A fitted model's guesses for materials that may not exist (not calculations):

We ran ML-DFT-r2SCAN on CoPd2Pt8 in C2/m, No. 12 and found that its current spin polarization is 5 %.